| formula | method | remark | work of interfacial separation per unit area [J m⁻²] |
|---|---|---|---|
| TiO₂ (110) (rutile type) with a Hf (0001) overlayer | ML-r²SCAN+rVV10 | this method failed a lab check | 3.4 |
| ilmenite-type ZnTiO₃ (0001) with a Bi (0001) overlayer | ML-r²SCAN+rVV10 | this method failed a lab check | 0.5 |
| Si-terminated X1 oxyorthosilicate-type La₂SiO₅ (010) with an Ir (111) overlayer | ML-r²SCAN+rVV10 | this method failed a lab check | 1.0 |
| anti-CdI2-type Ta₂C (0001) with a Cu (111) overlayer | ML-r²SCAN+rVV10 | this method failed a lab check | 4.4 |
| CuAl2-type Ni₂B (101) with a Cr (110) overlayer | ML-r²SCAN+rVV10 | this method failed a lab check | 4.5 |
| C40-type TaSi₂ (0001) with a Fe (110) overlayer | ML-r²SCAN+rVV10 | this method failed a lab check | 4.8 |
| Pt(111) on V-ended VB2(0001) (aluminium diboride structure) | ML-r²SCAN+rVV10 | this method failed a lab check | 5.9 |
| TaN-terminated ε-Fe2N-type Ta₂N (101̄1) with a Pt (001) overlayer | ML-r²SCAN+rVV10 | this method failed a lab check | 4.1 |
| Ag(111) on NaTaO3(120) (orthorhombic perovskite structure) | ML-r²SCAN+rVV10 | this method failed a lab check | 0.5 |
| In(101) on KCl(001) (rock salt structure) | ML-r²SCAN+rVV10 | this method failed a lab check | 0.3 |
| orthorhombic perovskite-type CaTiO₃ (100) with a Zn (0001) overlayer | ML-r²SCAN+rVV10 | this method failed a lab check | 0.6 |
| X1 oxyorthosilicate-type La₂SiO₅ (1̄01) with an AgMg (110) overlayer | ML-r²SCAN+rVV10 | this method failed a lab check | 1.0 |
| Ta-terminated TaN (0001) (ε-TaN type) with a Ta (110) overlayer | ML-r²SCAN+rVV10 | this method failed a lab check | 6.0 |
| litharge-type PbO (001) with a W (110) overlayer | ML-r²SCAN+rVV10 | this method failed a lab check | 1.1 |
| andalusite-type Al₂SiO₅ (101) with an Ir (111) overlayer | ML-r²SCAN+rVV10 | this method failed a lab check | 0.9 |
| Au(001) on V-ended VB2(0001) (aluminium diboride structure) | ML-r²SCAN+rVV10 | this method failed a lab check | 4.2 |